{"compound": "Na3DySb2", "space_group": "P-3m1", "system": "Na_{i} defect", "method": "ML-r2SCAN with HSE06 band edges", "remark": "further charges may be stable; 4f levels left out", "transition level below conduction band (+1/0) [eV]": 0.05}
{"compound": "MgSeO3", "space_group": "Pnma", "system": "Al_{Mg} defect", "method": "ML-hybrid DFT (HSE06)", "remark": "further charges may be stable", "transition level below conduction band (+1/0) [eV]": 2.16}
{"compound": "HgCdSeS", "space_group": "R3m", "system": "La_{Hg} defect", "method": "ML-hybrid DFT (HSE06)", "remark": "further charges may be stable", "transition level below conduction band (+1/0) [eV]": 0.00}
{"compound": "ZnRh2O4", "space_group": "Fd-3m", "system": "Mn_{Zn} defect", "method": "ML-r2SCAN with HSE06 band edges", "remark": "further charges may be stable", "transition level below conduction band (+1/0) [eV]": 2.39}
{"compound": "ZnRuTaO6", "space_group": "P42nm", "system": "Mo_{Ta} defect", "method": "ML-r2SCAN with HSE06 band edges", "remark": "further charges may be stable", "transition level below conduction band (+1/0) [eV]": 0.77}
{"compound": "SrGe2As2", "space_group": "P2/m", "system": "W on As's site", "method": "ML-hybrid DFT (HSE06)", "remark": "further charges may be stable", "transition level below conduction band (+1/0) [eV]": 0.47}
{"compound": "Mn2Mg3F10", "space_group": "C2/m", "system": "Mn on Mg's site", "method": "ML-hybrid DFT (HSE06)", "remark": "further charges may be stable", "transition level below conduction band (+1/0) [eV]": 4.34}
{"compound": "BaSr2O3", "space_group": "Immm", "system": "Er_{Sr} defect", "method": "ML-r2SCAN with HSE06 band edges", "remark": "further charges may be stable; 4f levels left out", "transition level below conduction band (+1/0) [eV]": 0.00}